formula	symmetry	case	theory	ionization potential [eV]
RuIr4HgBr6	C2/c	(101) face	ML-r²SCAN	5.34
LuMg2AgS4	Pmn2_1	(110) face	ML-r2SCAN+rVV10	6.20
CaBaF4	P4/mmm	(101) surface	ML-r²SCAN	7.69
As6S2F12	P2_1/c	(010) face	ML-r2SCAN+rVV10	6.90
CrMg2Lu3S8	R-3m	(01-12) face	ML-r²SCAN	5.92
NaZn4P3	R-3m	(0001) surface	ML-r2SCAN+rVV10	2.29
K2TiO4	P2_1	(100) face	ML-r²SCAN	4.08
Sc2Sr2Te5	Immm	(011) face	ML-r²SCAN	5.14